formula, method, remark, result
"β-Al0.25In1.75O3/β-Al1.5In0.5O3 heterojunction, strained to β-Ga2O3 (010)", an ML model of a dielectric-dependent hybrid+SOC, this method failed a lab check, ΔEc (β-Al1.5In0.5O3 relative to β-Al0.25In1.75O3) 1.86 eV
"K0.5Ag0.5TaO3/Sr0.5Pb0.5TiO3 heterojunction, strained to LSAT (001)", an ML model of a dielectric-dependent hybrid+SOC, this method failed a lab check, ΔEc (Sr0.5Pb0.5TiO3 relative to K0.5Ag0.5TaO3) -0.08 eV
NaTaO3/Sr0.5Pb0.5TiO3 on SrHf0.5Sn0.5O3(001), an ML model of a dielectric-dependent hybrid+SOC, this method failed a lab check, ΔEc (Sr0.5Pb0.5TiO3 relative to NaTaO3) -0.40 eV
Ca0.5Pb0.5HfO3/Ba0.5Sr0.5Zr0.75Sn0.25O3 on Ba0.5Ca0.5ZrO3(001), an ML model of a dielectric-dependent hybrid+SOC, this method failed a lab check, ΔEc (Ba0.5Sr0.5Zr0.75Sn0.25O3 relative to Ca0.5Pb0.5HfO3) 0.14 eV
La0.5Bi0.5YO3/KTa0.75Nb0.25O3 on Ba0.5Pb0.5SnO3(001), an ML model of a dielectric-dependent hybrid+SOC, this method failed a lab check, ΔEc (KTa0.75Nb0.25O3 relative to La0.5Bi0.5YO3) -1.46 eV
"LaAl0.25Lu0.75O3/Ba0.5Sr0.5TiO3 heterojunction, strained to LaScO3 (001)", an ML model of a dielectric-dependent hybrid+SOC, this method failed a lab check, ΔEc (Ba0.5Sr0.5TiO3 relative to LaAl0.25Lu0.75O3) -3.30 eV
BaSn0.75Ti0.25O3/LaLuO3 on PbSnO3(001), an ML model of a dielectric-dependent hybrid+SOC, this method failed a lab check, ΔEc (LaLuO3 relative to BaSn0.75Ti0.25O3) 2.94 eV
"LaGa0.75Sc0.25O3/PbTiO3 heterojunction, strained to KTaO3 (001)", an ML model of a dielectric-dependent hybrid+SOC, this method failed a lab check, ΔEc (PbTiO3 relative to LaGa0.75Sc0.25O3) -2.87 eV
"PbHfO3/Sr0.5Ca0.5Zr0.25Sn0.75O3 heterojunction, strained to BiInO3 (001)", an ML model of a dielectric-dependent hybrid+SOC, this method failed a lab check, ΔEc (Sr0.5Ca0.5Zr0.25Sn0.75O3 relative to PbHfO3) 0.32 eV
"β-Al0.75In0.25GaO3/β-Al0.5In0.25Ga1.25O3 heterojunction, strained to β-Al0.5Ga1.5O3 (001)", an ML model of a dielectric-dependent hybrid+SOC, this method failed a lab check, ΔEc (β-Al0.5In0.25Ga1.25O3 relative to β-Al0.75In0.25GaO3) -0.25 eV
β-Al1.25In0.5Ga0.25O3/β-Al0.5In0.25Ga1.25O3 on β-Al0.25In0.5Ga1.25O3(010), an ML model of a dielectric-dependent hybrid+SOC, this method failed a lab check, ΔEc (β-Al0.5In0.25Ga1.25O3 relative to β-Al1.25In0.5Ga0.25O3) -0.22 eV
"PbTiO3/LaSc0.5In0.5O3 heterojunction, strained to Sr0.5Ca0.5HfO3 (001)", an ML model of a dielectric-dependent hybrid+SOC, this method failed a lab check, ΔEc (LaSc0.5In0.5O3 relative to PbTiO3) 3.11 eV
"β-AlGaO3/β-Al1.5Ga0.5O3 heterojunction, strained to β-Al0.75In0.25GaO3 (001)", an ML model of a dielectric-dependent hybrid+SOC, this method failed a lab check, ΔEc (β-Al1.5Ga0.5O3 relative to β-AlGaO3) 0.37 eV
PbZr0.25Sn0.75O3/CaSnO3 on NdGaO3(001), an ML model of a dielectric-dependent hybrid+SOC, this method failed a lab check, ΔEc (CaSnO3 relative to PbZr0.25Sn0.75O3) 0.55 eV
"β-Al0.5In0.5GaO3/β-Al0.25Ga1.75O3 heterojunction, strained to β-Ga2O3 (−201)", an ML model of a dielectric-dependent hybrid+SOC, this method failed a lab check, ΔEc (β-Al0.25Ga1.75O3 relative to β-Al0.5In0.5GaO3) 0.07 eV
"AgNbO3/YAl0.25In0.75O3 heterojunction, strained to BaHf0.25Ti0.75O3 (001)", an ML model of a dielectric-dependent hybrid+SOC, this method failed a lab check, ΔEc (YAl0.25In0.75O3 relative to AgNbO3) 2.17 eV